{"compound": "AlRh on an a-ZrO2 substrate, with 4.5 interfacial O atoms per nm²", "method": "ML-r2SCAN meta-GGA", "remark": "a learned potential made the glass; this method failed a lab check", "effective work function [eV]": 4.32}
{"compound": "YIr on an a-Al2O3 substrate", "method": "ML-r2SCAN meta-GGA", "remark": "a learned potential made the glass; this method failed a lab check", "effective work function [eV]": 3.50}
{"compound": "Pt3V on amorphous ZrO2 with 7 O/nm² between them", "method": "ML-r2SCAN meta-GGA", "remark": "a learned potential made the glass; this method failed a lab check", "effective work function [eV]": 5.59}
{"compound": "crystalline Be3Al on an a-SiO2 substrate", "method": "ML-r2SCAN meta-GGA", "remark": "a learned potential made the glass; this method failed a lab check", "effective work function [eV]": 3.90}
{"compound": "Ta3Rh on an a-HfO2 substrate", "method": "ML-r2SCAN meta-GGA", "remark": "a learned potential made the glass; this method failed a lab check", "effective work function [eV]": 3.79}
{"compound": "W3Rh on amorphous ZrO2", "method": "ML-r2SCAN meta-GGA", "remark": "a learned potential made the glass; this method failed a lab check", "effective work function [eV]": 4.15}
{"compound": "Sr3Ir on an a-ZrO2 substrate, with 4.5 interfacial O atoms per nm²", "method": "ML-r2SCAN meta-GGA", "remark": "a learned potential made the glass; this method failed a lab check", "effective work function [eV]": 3.48}
{"compound": "crystalline Re on amorphous SiO2", "method": "ML-r2SCAN meta-GGA", "remark": "a learned potential made the glass; this method failed a lab check", "effective work function [eV]": 4.55}